Estimates, from a fitted model

Columns: ML-estimated lattice constant c [Å]; ML-estimated rigidity modulus [gigapascals]; ML-estimated highest phonon frequency [cm-1]; ML-estimated Debye temperature [K]
Sc2SiRu5P2 (P4/mbm) 3.67 110 438 440
EuMn0.6Ge2Au1.4 (I4/mmm, tetragonal) 11.3 30 230 200
Co4SiMoP2 (I4/mcm, tetragonal) 6.1 100 470 470
In6MoO12 (R-3, rhombohedral) 9.2 65 796 410
Hf4Zn2N5 (P-3m1, trigonal) 11.7 120 615 420
Na3VO4 (P-421c) 6.2 24 857 430
Zn12Ge17(Au4O29)2 (P-4, tetragonal) 8.0 36 845 340
Rb3BaCl5 (I4/mcm, tetragonal) 12.0 9 184 170
DyYbP2O8 (I41/amd, tetragonal) 6.3 67 1109 490
AlCr2.01Co0.99 (I-4m2, tetragonal) 6.0 100 335 570
VSbF6 (R-3) 13.9 16 626 250
Y0.4La0.6 (P63/mmc, hexagonal) 16.7 16 138 170
Mn0.73Co0.27NiGe (P63/mmc, hexagonal) 6.0 61 311 350
Cr0.39Au4.61 (I4/m) 4.77 30 158 160
SrAg2Sb2 (I4/mmm, tetragonal) 11.5 15 159 180
AgBeO2 (R-3m, rhombohedral) 11.5 49 846 410
K3TiF7 (P4/mbm) 6.9 15 626 300
CsTiRb8N2O8 (I-42m) 10.1 10 1107 180
Li2NaAg3C6N6 (P-31m, trigonal) 8.4 10 2171 210
CeFeGe (P4/nmm) 6.9 37 249 260
Cu2.1Hg1.04Ge0.48Si0.4656Sn0.0144Se4 (I-4) 10.5 24 403 210
PrNi0.7031Tb0.0869Bi1.98 (P4/nmm, tetragonal) 9.4 29 177 190
Sr3.76Ca0.24Re2NiO12 (R-3m, rhombohedral) 17.0 57 877 380
Lu6IrSb2 (P-62m, hexagonal) 4.32 38 174 200